Surrogate-model predictions for real and hypothetical materials:

We ran ML-DFT-r2SCAN on CoMn2 (space group Fmmm) and found that its plasma frequency ω_p is 2.73 eV.
We ran ML-DFT-r2SCAN on Y6GaIrAu4 (space group No. 166) and found that its plasma frequency ω_p is 3.94 eV.
When Ba2Sr3LaTe6 (space group No. 1) is calculated with ML-r²SCAN+rVV10, the plasma frequency ω_p is 2.08 eV.
We ran ML-DFT-r2SCAN on Al4VCrGa4 (space group No. 166) and found that its plasma frequency ω_p is 2.99 eV.